Surrogate-model predictions

sinoite (Si2N2O), one N atom in place of a host O atom in the first coordination shell of the Zn-on-Si substitution by ML-HSE06 -> binding energy with the Fermi level at the conduction band's bottom -1.83 eV
SiGe, ordered as zinc blende (the real alloy is random), Sc_Ge-Ni_i complex by ML-HSE06 -> fixed-charge binding energy for Sc_Ge(-1) + Ni_i(0) → Sc_Ge–Ni_i(-1) 0.32 eV
bulk 2H-WS2, single N atom replacing S adjacent to substitutional Mn on the W site by ML-HSE06 -> neutral binding energy 0.76 eV
HfZrO4 (space group Pc), complex of an As atom occupying a Zr site and K in place of one Zr atom, an ordered alloy by ML-predicted HSE06 -> fixed-charge binding energy (q = -4) 0.11 eV
monoclinic HfO2 (space group P21/c), Lu substituting for Hf next to Mg substituting for Hf by ML-HSE06 -> binding energy with pair and constituents neutral 0.86 eV
β-Ga2O3 (space group C2/m), Ta replacing a Ga atom beside an In atom occupying a Ga site by surrogate HSE06 -> pair binding energy at total charge +1 0.04 eV
4H-SiC, C at a Si site paired with Y in place of one Si atom by ML-predicted HSE06 -> binding energy (positive if they attract) (Fermi level at the valence band's top) 1.07 eV
bixbyite In2O3 (space group Ia-3), nearest-neighbor pair of interstitial H and substitutional S on the O sublattice by estimated HSE06 -> charge-neutral pair binding energy 0.15 eV
zinc-blende GaAs (space group F-43m), nearest-neighbour pair of In occupying one Ga site and the N_i defect by ML-HSE06 -> binding energy (positive if they attract) (Fermi level at the conduction band's bottom) 0.06 eV
β-Si3N4, nearest-neighbor pair of substitutional Fe on the Si sublattice and a B_Si substitution by ML-predicted HSE06 -> neutral binding energy 0.59 eV
rutile TiO2 (space group P42/mnm), S_O substitution next to an extra, interstitial nitrogen atom by ML-estimated HSE06 -> binding energy at E_F = the host's own trapped hole's level -2 eV
diamond-cubic Ge, C_Ge-Ni_i pair by ML-estimated HSE06 -> energy gain upon C_Ge(0) + Ni_i(0) → C_Ge–Ni_i(0) 0.21 eV
rhombohedral perovskite LaAlO3, B on La's site next to Sr on La's site by ML-estimated HSE06 -> complex binding energy for total charge +3 0.64 eV
diamond cubic Si (space group Fd-3m), Ag_Si-F_i pair by surrogate HSE06 -> complex binding energy for total charge +1 0.76 eV
hafnon (HfSiO4), nearest-neighbor pair of a Cu_i interstitial and an Y_Hf substitution by ML-estimated HSE06 -> binding energy (positive if they attract) (Y_Hf(-1) + Cu_i(+1) → Y_Hf–Cu_i(0)) 0.54 eV
crystalline InGaZnO4, with Ga and Zn ordered in rows, one W atom in place of a host Zn atom in the first coordination shell of Ti at a site normally held by Ga by ML-HSE06 -> binding energy, neutral complex from neutral partners -0.21 eV